Estimates for ideal, clean interfaces

- film of hexagonal TaB2(10-11) on tetragonal TaP(001): ML-predicted r2SCAN+rVV10 W_sep 4.4 J/m²
- W(110) on YAlO3(001): ML-predicted r2SCAN+rVV10 (remark: this method failed a lab check: a work of adhesion's change between two substrates) W_sep 2 J/m²
- film of kagome CoSn(0001) on cubic BeSe(110): ML-predicted r2SCAN+rVV10 (remark: this method failed a lab check: work of separation) W_sep 1.1 J/m²
- P63/mcm Zr5Al3C(10-10) on I-42d MgGeAs2(110): ML-predicted r2SCAN+rVV10 (remark: this method failed a lab check: work of separation) W_sep 2.2 J/m²
- film of antifluorite Ir2P(100) on fcc Pt(110): ML-predicted r2SCAN+rVV10 W_sep 4.4 J/m²
- film of hexagonal NbN(10-11) on fluorite ThO2(111): ML-predicted r2SCAN+rVV10 (remark: this method failed a lab check: work of separation) W_sep 1.8 J/m²
- film of cubic TiPtGe(110) on rhombohedral LaAlO3(10-14): ML-predicted r2SCAN+rVV10 W_sep 2 J/m²
- film of β-Ta2N(11-2-1) on trigonal Hf2N2S(01-11): ML-predicted r2SCAN+rVV10 (remark: this method failed a lab check: work of separation) W_sep 2.3 J/m²
- I-42m Cu2ZnGeSe4(001) on P-4m2 AlGaAs2(112) [zincblende (110)]: ML-predicted r2SCAN+rVV10 W_sep 0.5 J/m²
- Pmmn RuB2(110) on I-42d MgSiAs2(110): ML-predicted r2SCAN+rVV10 (remark: this method failed a lab check: work of separation) W_sep 2 J/m²
- I41/amd MoB(001) on I-42d SiO2(110): ML-predicted r2SCAN+rVV10 (remark: this method failed a lab check: work of separation) W_sep 1.7 J/m²
- film of cubic Ni3Ge(100) on antifluorite Ir2P(100): ML-predicted r2SCAN+rVV10 W_sep 5.5 J/m²
- film of bcc K(100) on cubic ScB12(110): ML-predicted r2SCAN+rVV10 W_sep 1.5 J/m²
- film of half-Heusler TaRuSb(110) on rhombohedral KNdS2(10-14): ML-predicted r2SCAN+rVV10 W_sep 1 J/m²
- film of orthorhombic Bi2O2S(110) on cubic BP(111)A: ML-predicted r2SCAN+rVV10 W_sep 0.8 J/m²
- film of bcc W(100) on CsCl-type PrHg(111): ML-predicted r2SCAN+rVV10 W_sep 3.1 J/m²
- film of CsCl-type SmRh(100) on tetragonal Sr2Nb5O9(001): ML-predicted r2SCAN+rVV10 W_sep 2.3 J/m²
- film of A15 Nb3Au(110) on cubic YH2(110): ML-predicted r2SCAN+rVV10 W_sep 2.5 J/m²
- film of c-BN(100) on half-Heusler LiZnN(100): ML-predicted r2SCAN+rVV10 W_sep 5.2 J/m²
- film of cubic ZrRu(110) on olivine-type BeAl2O4(010): ML-predicted r2SCAN+rVV10 (remark: this method failed a lab check: work of separation) W_sep 2 J/m²
- film of monoclinic Ir4Si5(001) on γ-Li3PO4(100): ML-predicted r2SCAN+rVV10 (remark: this method failed a lab check: work of separation) W_sep 0.6 J/m²
- film of scheelite-type SrZnF4(112) on tetragonal K2PdCl4(100): ML-predicted r2SCAN+rVV10 W_sep 0.3 J/m²
- film of cubic Pd13Te3(100) on cubic CaS(100): ML-predicted r2SCAN+rVV10 (remark: this method failed a lab check: work of separation) W_sep 1.3 J/m²
- P6/mmm LaZn5(0001) on P-3m1 Hf2N2S(0001): ML-predicted r2SCAN+rVV10 (remark: this method failed a lab check: work of separation) W_sep 1.4 J/m²
- CuPd(110) on SnO2(101): ML-predicted r2SCAN+rVV10 (remark: this method failed a lab check: a work of adhesion's change between two substrates) W_sep 1.8 J/m²
- Fddd TiSi2(001) on Pnnm FeSe2(001): ML-predicted r2SCAN+rVV10 (remark: this method failed a lab check: work of separation) W_sep 2.2 J/m²
- F-43m TbNiSb(100) on P4/nmm TmOI(001): ML-predicted r2SCAN+rVV10 W_sep 0.7 J/m²
- Fm-3m Cu(110) on Fm-3m PbTe(100): ML-predicted r2SCAN+rVV10 (remark: this method failed a lab check: work of separation) W_sep 1.4 J/m²
- film of B2 ErMg(100) on cubic InP(100): ML-predicted r2SCAN+rVV10 (remark: this method failed a lab check: work of separation) W_sep 3.1 J/m²
- P42/nmc Nb4O5(101) on I4/mmm KAgO(110): ML-predicted r2SCAN+rVV10 (remark: this method failed a lab check: work of separation) W_sep 1.5 J/m²
- film of bcc Nb(110) on tetragonal CdSiAs2(110): ML-predicted r2SCAN+rVV10 (remark: this method failed a lab check: work of separation) W_sep 2.7 J/m²
- film of cubic TiC(100) on hexagonal BeO(10-10): ML-predicted r2SCAN+rVV10 (remark: this method failed a lab check: work of separation) W_sep 0.7 J/m²